Surrogate-model predictions

crystal; functional; remark; ideal work of separation [J/m²]
TiAl(101) deposited on PbO(001) (litharge type); estimated r2SCAN+rVV10; this method failed a lab check: a work of adhesion's change between two substrates; 0.6
tetragonal BaNb4O6(001) on tetragonal Nb3B2(100); estimated r2SCAN+rVV10; -; 2.3
hexagonal TaSi2(0001) on cubic Cs2TeCl6(111); estimated r2SCAN+rVV10; this method failed a lab check: work of separation; 0.7
Y(0001) deposited on WB(110) (α-MoB type); estimated r2SCAN+rVV10; this method has passed no lab check, and failed one on pairs that react; 3.6
orthorhombic LaGaO3(100) on rhombohedral MgTiO3(01-12); estimated r2SCAN+rVV10; -; 1.2
Im-3m Nb(110) on Imm2 Cu2GeTe3(121); estimated r2SCAN+rVV10; -; 2.7
Be(0001) deposited on Ti-ended Ti3AlC2(0001) (312 MAX type); estimated r2SCAN+rVV10; this method has passed no lab check, and failed one on pairs that react; 4.3
I41/amd Mo2N(001) on P63/mmc MnSb(10-10); estimated r2SCAN+rVV10; -; 2.2
cubic Cu3Au(100) on bcc Li(110); estimated r2SCAN+rVV10; -; 2.3
hexagonal Nb2GaC(0001) on orthorhombic PdGe(111); estimated r2SCAN+rVV10; -; 4
P4/mbm Hf3Ge2(111) on P63/mmc Ta2GaC(0001); estimated r2SCAN+rVV10; -; 4.1
fcc Pt(111) on rhombohedral IrF3(01-12); estimated r2SCAN+rVV10; this method failed a lab check: work of separation; 1.2
cubic NiMnSb(110) on cubic Ge(100); estimated r2SCAN+rVV10; this method failed a lab check: work of separation; 2
body-centered tetragonal In(101) on hexagonal Co(10-11); estimated r2SCAN+rVV10; -; 2.5
P-62m SrAs(10-10) on Pbcn Rh2S3(010); estimated r2SCAN+rVV10; -; 1.8
rhombohedral Ga2O3(10-11) on orthorhombic Sr2Si(100); estimated r2SCAN+rVV10; -; 2.3